Rough figures, taken from calculations and perturbed at random

formula; space group; case; functional; remark; result
HfZrO4; Pc; substitutional F on the O site in the first coordination shell of Mg substituting for Hf, an ordered alloy; approximate HSE06; -; fixed-charge binding energy for F_O(+1) + Mg_Hf(-2) → F_O–Mg_Hf(-1) 0.82 eV
wurtzite AlN; P63mc; extra, interstitial hydrogen atom beside a Zr_Al substitution; approximate HSE06; -; binding energy (positive if they attract) (between neutral defects) 3.45 eV
α-Al2O3; -; Y_Al substitution paired with an O atom at an interstitial site; approximate HSE06; -; binding energy (positive if they attract) (Fermi level at mid-gap) 0.59 eV
β-Si3N4; -; nearest-neighbour pair of one Si atom in place of a host N atom and substitutional Hf on the Si site; approximate HSE06; "some electrons of Hf_Si–Si_N(-3) may be the host's own; some electrons of Hf_Si(-2) may be the host's own"; binding energy (positive if they attract) (Fermi level at the conduction band's bottom) -0.03 eV
monoclinic Ga2O3; -; Li-on-Ga substitution in the first coordination shell of substitutional Hf on the Ga site; approximate HSE06; -; charge-conserving binding energy for Hf_Ga(+1) + Li_Ga(0) → Hf_Ga–Li_Ga(+1) 0.49 eV
zinc-blende GaAs; -; Se substituting for As directly beside substitutional N on the As site; approximate HSE06; -; fixed-charge binding energy for N_As(0) + Se_As(+1) → N_As–Se_As(+1) -0.12 eV
wurtzite GaN; P63mc; interstitial fluorine beside a F_i interstitial; approximate HSE06; F_i can rearrange into a lower defect; pair binding energy at total charge -2 -0.29 eV
4H-SiC; -; C vacancy beside Si substituting for C; approximate HSE06; "Si_C–v_C(-2) can rearrange into a lower defect; Si_C–v_C can rearrange into a lower defect"; defect-pair binding energy for Si_C(0) + v_C(-2) → Si_C–v_C(-2) 1.16 eV
CuAu-type InGaAs2; -; one S atom in place of a host As atom immediately neighbouring a single H interstitial, an ordered alloy; approximate HSE06; -; binding energy of the pair in charge state 0 0.19 eV